Values estimated by a neural network for real and hypothetical materials:

1. ordered Mg₀.₂₅Hg₀.₂₅Zn₀.₅S (I4̄2m), (1 0 2) slab, from the bulk band edges: ML-hybrid DFT (HSE06) ionisation energy 6.75 eV
2. P43212 Cu2S(101) on F-43m GaSb(110): ML-r2SCAN+rVV10 (remark: this method failed a lab check) work per unit area to separate the interface into two free surfaces 0.68 J m⁻²
3. BaCo2Sb2O8 (R-3): ML-r2SCAN+U ΔHf -1.79 eV/atom
4. MoThNa₂O₆ (Cmc2₁): ML-hybrid DFT (HSE06) estimated E_gap 4.53 eV
5. Ca2GaSi2Ru (P4/mmm), (001) surface: ML-DFT (r2SCAN) workfunction 2.73 eV
6. Y₂Si₂O₇ (C2/m), Si-site Zn: ML-hybrid DFT (HSE06) (remark: further charges may be stable) (+1/0) defect level above the top of the valence band 0.90 eV
7. Na₂SbPF₁₂ (I4̄2m): ML-r2SCAN+rVV10 estimated E_gap 5.95 eV
8. ordered ZnSn₀.₅Si₀.₅P₂ (I4̄), 300 K: ML-DFT (r2SCAN) lattice thermal conductivity without isotope scattering 28.7 W m⁻¹ K⁻¹